Cs2NaScBr6 (Fm-3m)
functional: ML-r²SCAN+rVV10
electron effective mass: 4.0 electron masses

SrFe<sub>2</sub>O<sub>7</sub>B<sub>2</sub> (R32)
functional: ML-r²SCAN+U
electron effective mass: 34 electron masses

GaO (P63/mmc)
functional: ML-r²SCAN+rVV10
electron effective mass: 0.244 electron masses

Fe<sub>5</sub>Na<sub>17</sub>O<sub>16</sub> (Cm)
functional: ML-r²SCAN+U+rVV10
electron effective mass: 0.56 electron masses

TiYO<sub>3</sub>Br (C2/m)
functional: ML-r2SCAN
electron effective mass: 7.5 electron masses

C<sub>30</sub>H<sub>32</sub>Br<sub>2</sub>Cu<sub>2</sub>N<sub>6</sub>O<sub>2</sub>S<sub>2</sub> (C2/m)
functional: ML-r²SCAN+rVV10
electron effective mass: 14.5 electron masses

Rb<sub>3</sub>SiSbAs<sub>9</sub> (P6<sub>3</sub>/mmc)
functional: ML-r²SCAN+rVV10
electron effective mass: 0.54 electron masses

ScBS3 (Pnma)
functional: ML-r2SCAN
electron effective mass: 1.24 electron masses

Ti<sub>11</sub>O<sub>14</sub> (P-1)
functional: ML-r²SCAN+U
electron effective mass: 3.7 electron masses

Zn<sub>2</sub>Ra<sub>3</sub>GeP<sub>4</sub> (F-43m)
functional: ML-r²SCAN+rVV10
electron effective mass: 0.43 electron masses

ReCoAg<sub>2</sub>O<sub>6</sub> (Fm-3m)
functional: ML-r²SCAN+U
electron effective mass: 0.91 electron masses

Bi<sub>2</sub>Sr<sub>4</sub>S (Cmce)
functional: ML-r²SCAN+rVV10
electron effective mass: 0.181 electron masses

Na<sub>2</sub>Cs<sub>2</sub>P<sub>2</sub>O<sub>7</sub> (C2/m)
functional: ML-r2SCAN
electron effective mass: 0.47 electron masses

Cs3Rb3Th4I18 (I-42m)
functional: ML-r²SCAN+rVV10
electron effective mass: 3.2 electron masses

ZnPoN<sub>2</sub> (R3m)
functional: ML-HSE06 with spin-orbit coupling where it matters, over all directions
electron effective mass: 0.242 electron masses

La3Si5ON9 (Pbcm)
functional: ML-r2SCAN
electron effective mass: 1.74 electron masses